Estimated by a model fitted to DFT

According to estimated HSE06, a Cd_Ga substitution paired with Mo at a Ga site in beta-Ga2O3 has a binding energy (positive if they attract) (between neutral defects) of 2.73 eV. According to ML-HSE06, N substituting for O paired with a missing Hf atom in monoclinic HfO2 has an association energy for N_O(-1) + v_Hf(-2) → N_O–v_Hf(-3) of 1.37 eV. At the ML-HSE06 level, the Na_Si-Sn_Si pair in α-quartz SiO2 (space group P3221) shows a complex binding energy, Na_Si(0) + Sn_Si(0) → Na_Si–Sn_Si(0) of 0.86 eV. According to surrogate HSE06, a complex of Al replacing a Ga atom and Ta in place of one In atom in InGaZnO4 (space group P2/m) (an ordered alloy) has a binding energy associated with Al_Ga(0) + Ta_In(+2) → Al_Ga–Ta_In(+2) of 0.04 eV. At the surrogate HSE06 level, the Ge vacancy beside a Li_Ge substitution in alpha-quartz GeO2 (space group P3121) shows a complex binding energy for total charge -3 of 1.72 eV. According to surrogate HSE06, an extra N atom between lattice sites immediately neighbouring substitutional Sn on the C site in 4H-SiC (space group P63mc) has an association energy for Sn_C(0) + N_i(0) → Sn_C–N_i(0) of -0.04 eV. At the surrogate HSE06 level, the C_N substitutional defect and a single C interstitial side by side in wurtzite GaN (space group P63mc) shows a fixed-charge binding energy (q = 0) of 1.61 eV. According to ML-HSE06, Li replacing an Al atom next to N substituting for O in alpha-Al2O3 (space group R-3c) has an energy lowering upon pairing, Li_Al(-2) + N_O(-1) → Li_Al–N_O(-3) of -1.43 eV. At the ML-predicted HSE06 level, substitutional Si on the Ge sublattice next to a Te_Ge substitution in diamond-cubic Ge (space group Fd-3m) shows a complex binding energy for total charge +2 of -0.08 eV. According to ML-predicted HSE06, Ti on W's site next to interstitial Ni in 2H-WS2 (space group P63/mmc) has a binding energy (Fermi level at mid-gap) of 1.12 eV. According to estimated HSE06, a nearest-neighbor pair of Sc in place of one Si atom and C on the N site in β-Si3N4 has a binding energy (attraction positive) for C_N(+1) + Sc_Si(-1) → C_N–Sc_Si(0) of 0.6 eV. According to ML-HSE06, the Mn_i-N_i pair in cubic InP (space group F-43m) has a complex binding energy for total charge +1 of 1.27 eV. According to estimated HSE06, the Be_Cd-C_i pair in zinc-blende CdTe has a defect-pair binding energy for Be_Cd(0) + C_i(+2) → Be_Cd–C_i(+2) of 0.55 eV. According to surrogate HSE06, Sr on the Sn sublattice immediately neighbouring Sr on the Sn sublattice in rutile SnO2 (space group P42/mnm) has a complex binding energy, Sr_Sn(-1) + Sr_Sn(-1) → Sr_Sn–Sr_Sn(-2) of 0.84 eV. According to ML-HSE06, the Sn_Ge-Fe_i pair in zinc-blende SiGe (space group F-43m) (an ordered alloy) has a binding energy (positive if they attract) (Sn_Ge(0) + Fe_i(+1) → Sn_Ge–Fe_i(+1)) of 0.09 eV. At the surrogate HSE06 level, the B_Cu-Ni_Cu pair in Cu2O (space group Pn-3m) shows a binding energy of the pair in charge state +1 of 0.31 eV. According to ML-estimated HSE06, the nearest-neighbour configuration of the K-on-Zr substitution and interstitial H in HfZrO4 (space group Pc) (an ordered alloy) has a binding energy for all-neutral constituents of 4.78 eV. At the ML-estimated HSE06 level, F in place of one O atom beside substitutional As on the O sublattice in monoclinic ZrO2 (space group P21/c) shows a reaction energy gain for As_O(+5) + F_O(+1) → As_O–F_O(+6) of -0.47 eV. According to surrogate HSE06, W on Be's site next to interstitial Be in wurtzite BeO has a binding energy (positive if they attract) (W_Be(0) + Be_i(+2) → W_Be–Be_i(+2)) of 1.43 eV. According to ML-predicted HSE06, strontium substituting for aluminum beside a Ga_Al substitution in zinc-blende AlAs has a binding energy (positive if they attract) (Ga_Al(0) + Sr_Al(+1) → Ga_Al–Sr_Al(+1)) of 0.12 eV. According to estimated HSE06, Fe in place of one B atom next to Y on the B site in zinc-blende BAs has a binding energy for Fe_B(+1) + Y_B(0) → Fe_B–Y_B(+1) of 0.23 eV. According to ML-predicted HSE06, P on C's site next to interstitial H in diamond has a binding energy of the neutral pair of 2.38 eV. At the estimated HSE06 level, C on La's site next to interstitial Co in rhombohedral LaAlO3 shows a fixed-charge binding energy for C_La(-1) + Co_i(+1) → C_La–Co_i(0) of 2.46 eV. At the estimated HSE06 level, a nearest-neighbor pair of a Mn interstitial and La substituting for Hf in hafnon, HfSiO4 shows a binding energy (positive if they attract) (La_Hf(-1) + Mn_i(+2) → La_Hf–Mn_i(+1)) of 1.09 eV. At the ML-HSE06 level, the first-neighbour pair formed by a single Cr interstitial and the Al_In substitutional defect in bixbyite In2O3 shows a binding energy (Fermi level at mid-gap) of 0.58 eV. At the ML-HSE06 level, a complex of Be at a site normally held by Si and Co at an interstitial site at nearest-neighbour separation in silicon shows a binding energy (positive if they attract) (Be_Si(-2) + Co_i(+1) → Be_Si–Co_i(-1)) of 1.15 eV. At the surrogate HSE06 level, the Li_Zn-Fe_i pair in wurtzite ZnO (space group P63mc) shows a complex binding energy for total charge +1 of 1.81 eV. At the surrogate HSE06 level, a complex of Be substituting for In and Lu on the In site in In0.5Ga0.5As, with In and Ga in alternate (001) planes (the real alloy is mostly random) shows an energy gain upon Be_In(-1) + Lu_In(0) → Be_In–Lu_In(-1) of 0.05 eV.